Surrogate-model predictions

wurtzite BeO, defect pair of substitutional C on the Be site and substitutional Ag on the Be site by ML-estimated hybrid DFT (HSE06) (remark: shallow levels aren't counted) => (+/2+) thermodynamic transition level above the valence band edge 1.25 eV
cubic GaAs, defect pair of the F interstitial and the Ga vacancy by ML-hybrid DFT (HSE06) (remark: shallow levels aren't counted) => (-/0) thermodynamic transition level above the valence band edge 0.54 eV
hafnon (HfSiO4), defect pair of substitutional Sb on the Si site and Hf on the O site by ML-hybrid DFT (HSE06) (remark: shallow levels aren't counted) => (0/+) thermodynamic transition level above the valence band edge 4.6 eV
monoclinic ZrO2, defect pair of the Li interstitial and substitutional Ge on the Zr site by surrogate hybrid DFT (HSE06) (remark: shallow levels aren't counted) => (-/+) thermodynamic transition level above the valence band edge 3.55 eV
Hf1 O2 (space group Pca21), defect pair of substitutional Mg on the Hf site and substitutional Fe on the Hf site by ML-predicted hybrid DFT (HSE06) (remark: shallow levels aren't counted) => (3-/2-) thermodynamic transition level above the valence band edge 1.79 eV
rutile SnO2 (space group P42/mnm), defect pair of substitutional In on the Sn site and substitutional Ca on the Sn site by estimated hybrid DFT (HSE06) (remark: shallow levels aren't counted) => (0/+) thermodynamic transition level above the valence band edge 0.37 eV
α-Al2O3, defect pair of substitutional N on the O site and substitutional B on the Al site by surrogate hybrid DFT (HSE06) (remark: shallow levels aren't counted) => (0/+) thermodynamic transition level above the valence band edge 1.97 eV
cubic CaF2, defect pair of the C interstitial and substitutional S on the F site by ML-hybrid DFT (HSE06) (remark: shallow levels aren't counted) => (2-/-) thermodynamic transition level above the valence band edge 7.31 eV
CuAu-type In0.5Ga0.5As, defect pair of substitutional Zr on the In site and substitutional Ag on the In site, ordered alloy phase by ML-estimated hybrid DFT (HSE06) (remark: shallow levels aren't counted) => (-/0) thermodynamic transition level above the valence band edge 0.15 eV
hexagonal La2O3 (space group P-3m1), defect pair of the Ni interstitial and substitutional F on the O site by surrogate hybrid DFT (HSE06) (remark: shallow levels aren't counted) => (3-/2-) thermodynamic transition level above the valence band edge 5.1 eV
wurtzite GaN (space group P63mc), Cd on Ga's site next to interstitial Cl by ML-estimated hybrid DFT (HSE06) (remark: shallow levels aren't counted) => (-/0) thermodynamic transition level above the valence band edge 2.83 eV
ordered Hf0.5Zr0.5O2 (space group Pc), defect pair of the Cr interstitial and substitutional Al on the Hf site, ordered alloy phase by ML-predicted hybrid DFT (HSE06) (remark: shallow levels aren't counted) => (+/2+) thermodynamic transition level above the valence band edge 2.58 eV
diamond-cubic Ge (space group Fd-3m), interstitial Li next to interstitial vanadium (V, which isn't a vacancy) by ML-predicted hybrid DFT (HSE06) (remark: shallow levels aren't counted) => (0/+) thermodynamic transition level above the valence band edge 0.61 eV
cubic Sc2O3 (space group Ia-3), defect pair of the O vacancy and substitutional Re on the Sc site by surrogate hybrid DFT (HSE06) (remark: shallow levels aren't counted) => (2-/-) thermodynamic transition level above the valence band edge 5.13 eV
α-quartz SiO2, defect pair of the Na interstitial and substitutional Ag on the Si site by surrogate hybrid DFT (HSE06) (remark: shallow levels aren't counted) => (0/+) thermodynamic transition level above the valence band edge 0.77 eV
3C-SiC (space group F-43m), defect pair of the F interstitial and substitutional N on the C site by estimated hybrid DFT (HSE06) (remark: shallow levels aren't counted) => (0/2+) thermodynamic transition level above the valence band edge 0.28 eV
2H-AlN, defect pair of the Li interstitial and substitutional In on the Al site by surrogate hybrid DFT (HSE06) (remark: shallow levels aren't counted) => (-/+) thermodynamic transition level above the valence band edge 5.16 eV
c-Si, defect pair of a native Si interstitial and the Fe interstitial by ML-predicted hybrid DFT (HSE06) (remark: shallow levels aren't counted) => (-/0) thermodynamic transition level above the valence band edge 1.1 eV
C (space group Fd-3m), B on C's site next to Cl on C's site by ML-predicted hybrid DFT (HSE06) (remark: shallow levels aren't counted) => (+/2+) thermodynamic transition level above the valence band edge 1.88 eV
sinoite (Si2N2O), defect pair of the Cr interstitial and substitutional Cl on the O site by ML-predicted hybrid DFT (HSE06) (remark: shallow levels aren't counted) => (2+/3+) thermodynamic transition level above the valence band edge 0.5 eV
zinc-blende ZnS (space group F-43m), defect pair of substitutional W on the Zn site and substitutional Lu on the Zn site by surrogate hybrid DFT (HSE06) (remark: shallow levels aren't counted) => (2+/3+) thermodynamic transition level above the valence band edge 1.12 eV
beta-Ga2O3 (space group C2/m), Ti on Ga's site next to interstitial vanadium (V, which isn't a vacancy) by ML-estimated hybrid DFT (HSE06) (remark: shallow levels aren't counted) => (2+/3+) thermodynamic transition level above the valence band edge 2.57 eV
wurtzite ZnO (space group P63mc), Zr on Zn's site next to interstitial C by ML-hybrid DFT (HSE06) (remark: shallow levels aren't counted) => (2+/3+) thermodynamic transition level above the valence band edge 0.53 eV
molybdenite (MoS2) (space group P63/mmc), defect pair of the Cr interstitial and substitutional Re on the Mo site by estimated hybrid DFT (HSE06) (remark: shallow levels aren't counted) => (0/+) thermodynamic transition level above the valence band edge 1.34 eV
zinc-blende GaP, defect pair of substitutional Re on the Ga site and substitutional Be on the Ga site by surrogate hybrid DFT (HSE06) (remark: shallow levels aren't counted) => (-/0) thermodynamic transition level above the valence band edge 1.31 eV
bixbyite In2O3 (space group Ia-3), Be on In's site next to N on O's site by ML-hybrid DFT (HSE06) (remark: shallow levels aren't counted) => (2+/3+) thermodynamic transition level above the valence band edge 1.22 eV
rutile TiO2 (space group P42/mnm), defect pair of the Fe interstitial and substitutional W on the Ti site by ML-hybrid DFT (HSE06) (remark: shallow levels aren't counted) => (2+/3+) thermodynamic transition level above the valence band edge 2.52 eV
beta-Si3N4 (space group P63/m), Sb on Si's site next to Ta on Si's site by surrogate hybrid DFT (HSE06) (remark: shallow levels aren't counted) => (-/0) thermodynamic transition level above the valence band edge 4.19 eV
zircon-type ZrSiO4, defect pair of the Li interstitial and substitutional Sn on the Zr site by estimated hybrid DFT (HSE06) (remark: shallow levels aren't counted) => (-/+) thermodynamic transition level above the valence band edge 4.45 eV
zinc-blende InP (space group F-43m), defect pair of the Na interstitial and substitutional Sn on the In site by ML-hybrid DFT (HSE06) (remark: shallow levels aren't counted) => (0/2+) thermodynamic transition level above the valence band edge 1.31 eV
zinc-blende Si0.5Ge0.5 (space group F-43m), defect pair of substitutional O on the Ge site and substitutional Au on the Si site, ordered alloy phase by ML-hybrid DFT (HSE06) (remark: shallow levels aren't counted) => (0/+) thermodynamic transition level above the valence band edge 0.2 eV
Ga1 In1 O4 Zn1 (space group P2/m), defect pair of the O vacancy and substitutional Re on the Ga site, ordered alloy phase by ML-predicted hybrid DFT (HSE06) (remark: shallow levels aren't counted) => (3+/4+) thermodynamic transition level above the valence band edge 1.5 eV